Machine-learning estimates, not calculations

{"formula": "Ti", "case": "vacancy-mediated B_Ti (V_Ti partner), hcp", "xc": "ML-r2SCAN", "kinetic barrier to long-range diffusion [eV]": 1.17}
{"formula": "NiSi", "sg": "Pnma", "case": "Mn_Si–V_Si pair, orthorhombic", "xc": "estimated r2SCAN", "migration energy [eV]": 1.72}
{"formula": "SiGe", "sg": "F-43m", "case": "interstitially diffusing Cr carrying total charge 0, ordered zinc-blende", "xc": "surrogate r2SCAN", "energy barrier for diffusion (excluding formation) [eV]": 0.81}
{"formula": "HfO2", "case": "interstitially diffusing Ti with charge +1, monoclinic", "xc": "ML-r2SCAN", "migration enthalpy [eV]": 2.79}